Surrogate-model predictions

monoclinic HfO₂, complex of strontium substituting for hafnium and a nickel interstitial | ML-DFT-HSE06 | binding energy (positive if they attract) (Sr_Hf(-1) + Ni_i(+2) → Sr_Hf–Ni_i(+1)): 1.76 eV
β-Ga2O3 [C2/m], Si on Ga's site next to interstitial Cr | surrogate DFT-HSE06 | binding energy (positive if they attract) (between neutral defects): 0.04 eV
wurtzite GaN, complex of carbon substituting for nitrogen and calcium substituting for gallium | ML-DFT-HSE06 | binding energy (positive if they attract) (between neutral defects): 0.76 eV
monoclinic ZrO₂ [P2₁/c], complex of barium substituting for zirconium and zinc substituting for zirconium | ML-predicted DFT-HSE06 | binding energy (positive if they attract) (Fermi level at the host's own trapped hole's level): 0.63 eV